Output of a DFT surrogate for materials that may not exist (not simulated directly).

We ran ML-r2SCAN+rVV10 on amorphous TaOxNy (N/(N+O) = 0.9) (remark: a learned potential made the glass) and found that its ρ is 9.80 g/cm^3.
When the (100) surface of NaGdO2 (I41/amd) (from the bulk band edges) is calculated with ML-HSE, the E_vac − E_VBM is 5.35 eV.
When Pt3Sn(111)/Si3N4(0001) (β-silicon nitride type) is calculated with ML-r2SCAN+rVV10 with HSE06 band edges, the n-type Schottky barrier height is 4.29 eV.
We ran ML-r2SCAN+rVV10 on Im-3m Na(100) on Pm-3m Ti3InN(100) (remark: this method failed a lab check) and found that its W_sep is 0.97 J/m^2.
We ran ML-HSE06 + spin-orbit coupling on an InAsP (P fraction 0.25)/In0.8125Al0.1875As0.9375P0.0625 heterostructure on InP(001) (remark: this method failed a lab check) and found that its CBM of In0.8125Al0.1875As0.9375P0.0625 relative to InAs0.75P0.25 is 0.18 eV.
When cubic CdTe(110) covered by AuCu3-type TmIn3(100) is calculated with ML-r2SCAN+rVV10 (remark: this method failed a lab check), the W_sep is 0.99 J/m^2.
We ran ML-GW (G0W0 from HSE06) on trigonal Ag3Cd2ZnLi6O12 (P3m1, trigonal) and found that its predicted band-gap energy is 1.06 eV.
When tetragonal SnAgAl5Be2S11 (I-4, tetragonal) is calculated with ML-r²SCAN, the predicted band-gap energy is 1.83 eV.